Crystal	Functional	Remark	Work of separation W_sep [J/m^2]
Sr (111) on an Al2O3 (01−12) (corundum structure) substrate	ML-r²SCAN+rVV10	this method failed a lab check	1.22
Na(110) on ThO2(110) (fluorite structure)	ML-r²SCAN+rVV10	this method failed a lab check	0.78
Cu (001) on a BaO-terminated BaSnO3 (001) (cubic perovskite structure) substrate	ML-r²SCAN+rVV10	this method failed a lab check	0.74
Re(0001) on SrF2(111) (fluorite structure)	ML-r²SCAN+rVV10	this method failed a lab check	0.55
Y(0001) on CaZrO3(001) (orthorhombic perovskite structure)	ML-r²SCAN+rVV10	this method failed a lab check	1.91
Pt (001) on a NiSi (210) (MnP structure) substrate	ML-r²SCAN+rVV10	this method failed a lab check	4.45
Fe (110) on a C-terminated W2C (110) (ζ-Fe2N structure) substrate	ML-r²SCAN+rVV10	this method failed a lab check	3.91
Ru(0001) on La2SiO5(−101) (X1 oxyorthosilicate structure)	ML-r²SCAN+rVV10	this method failed a lab check	1.25
CuAu (101) on a Ti2N (110) (anti-rutile structure) substrate	ML-r²SCAN+rVV10	this method failed a lab check	3.18
Tl (0001) on a CaF2 (111) (fluorite structure) substrate	ML-r²SCAN+rVV10	this method failed a lab check	0.28
CoAl(110) on NiSi(111) (MnP structure)	ML-r²SCAN+rVV10	this method failed a lab check	3.40
Tl (0001) on a MgO (001) (rock salt structure) substrate	ML-r²SCAN+rVV10	this method failed a lab check	0.45
Cd(0001) on Ta2C(0001) (anti-CdI2 structure)	ML-r²SCAN+rVV10	this method failed a lab check	2.85
Re(0001) on Sn-ended Zr2SnC(0001) (211 MAX structure)	ML-r²SCAN+rVV10	this method failed a lab check	3.37
Cd (0001) on a ZrSi (210) (FeB structure) substrate	ML-r²SCAN+rVV10	this method failed a lab check	1.47
Al (111) on a NiSi2 (111) (fluorite structure) substrate	ML-r²SCAN+rVV10	this method failed a lab check	1.89
Cu (111) on a NaTaO3 (001) (orthorhombic perovskite structure) substrate	ML-r²SCAN+rVV10	this method failed a lab check	0.80
Sb (0001) on a Ti2N (101) (anti-rutile structure) substrate	ML-r²SCAN+rVV10	this method failed a lab check	1.94
Ba (110) on a B-terminated Ta2B (001) (CuAl2 structure) substrate	ML-r²SCAN+rVV10	this method failed a lab check	2.04
Pd(111) on Al-ended Nb2AlC(0001) (211 MAX structure)	ML-r²SCAN+rVV10	this method failed a lab check	4.76
Ti(0001) on MgAl2O4(001) (spinel structure)	ML-r²SCAN+rVV10	this method failed a lab check	1.48
Pt3Sn (111) on an YOF (0001) (rhombohedral oxyfluoride structure) substrate	ML-r²SCAN+rVV10	this method failed a lab check	0.47
Al(111) on V-ended V2AlC(0001) (211 MAX structure)	ML-r²SCAN+rVV10	this method failed a lab check	4.09
Pb(001) on CoSi2(111) (fluorite structure)	ML-r²SCAN+rVV10	this method failed a lab check	1.49
RuAl (110) on a Mg-terminated KMgF3 (001) (cubic perovskite structure) substrate	ML-r²SCAN+rVV10	this method failed a lab check	0.54
Pd(111) on ReB2(11−20) (rhenium diboride structure)	ML-r²SCAN+rVV10	this method failed a lab check	4.85
Bi (0001) on a La-terminated La2SiO5 (010) (X1 oxyorthosilicate structure) substrate	ML-r²SCAN+rVV10	this method failed a lab check	0.37
Pb (001) on an Al2SiO5 (101) (andalusite structure) substrate	ML-r²SCAN+rVV10	this method failed a lab check	0.34
Al (001) on a Mo2C (111) (ζ-Fe2N structure) substrate	ML-r²SCAN+rVV10	this method failed a lab check	3.31
Tl(0001) on C-ended Ti3AlC(001) (antiperovskite structure)	ML-r²SCAN+rVV10	this method failed a lab check	1.40
Pb (001) on a SnO2-terminated BaSnO3 (001) (cubic perovskite structure) substrate	ML-r²SCAN+rVV10	this method failed a lab check	0.86
Tl (0001) on an InTaO4 (−111) (wolframite structure) substrate	ML-r²SCAN+rVV10	this method failed a lab check	0.63